Q: What does ML-r²SCAN+rVV10 give for bilayer CuTeO3(H2O) (remark: this method failed a lab check)?
A: The W_sep is 0.575 J/m².

Task: estimate the ML-r²SCAN+rVV10 result for K2Na3HfIrCl12 in P-3m1.
Answer: hole effective mass mp* 9.8 m0